Estimated by a model fitted to DFT

crystal	space group	system	functional	result
2H-AlN	-	Ge(Al)–N(Al) complex	ML-predicted hybrid DFT (HSE06)	complex binding energy for Ge(Al)⁺ + N(Al)²⁺ → (Ge(Al)–N(Al))³⁺ (energy cost of separating the pair) -0.88 eV
monoclinic ordered Hf0.5Zr0.5O2	Pc, #7	Ca(Hf)–W(Hf) complex, an ordered alloy	surrogate hybrid DFT (HSE06)	complex binding energy for neutral pair from neutral constituents (energy cost of separating the pair) 5.14 eV
monoclinic ZrO2	P21/c	Al on Zr's site next to Ta on Zr's site	surrogate hybrid DFT (HSE06)	complex binding energy for Al(Zr)⁺ + Ta(Zr)⁺ → (Al(Zr)–Ta(Zr))²⁺ (energy cost of separating the pair) 0 eV
monoclinic HfO2	P21/c	P on Hf's site next to Sc on Hf's site	ML-estimated hybrid DFT (HSE06)	complex binding energy for P(Hf)⁺ + Sc(Hf)⁰ → (P(Hf)–Sc(Hf))⁺ (energy cost of separating the pair) 0.47 eV
alpha-quartz SiO2	P3221	O on Si's site next to interstitial Cu	estimated hybrid DFT (HSE06)	complex binding energy for Fermi energy at the valence band edge (energy cost of separating the pair) -1.48 eV
3C-GaP	-	O(P)–Sr(Ga) complex	ML-predicted hybrid DFT (HSE06)	complex binding energy for Fermi energy at the valence band edge (energy cost of separating the pair) 1.57 eV
beta-Ga2O3	-	Mn(Ga)–Cr(i) complex	ML-hybrid DFT (HSE06)	complex binding energy for Mn(Ga)⁻ + Cr(i)⁺ → (Mn(Ga)–Cr(i))⁰ (energy cost of separating the pair) 0.89 eV
hexagonal BN	-	C(B)–Cl(N) complex	estimated hybrid DFT (HSE06)	complex binding energy for C(B)⁺ + Cl(N)²⁺ → (C(B)–Cl(N))³⁺ (energy cost of separating the pair) -2.03 eV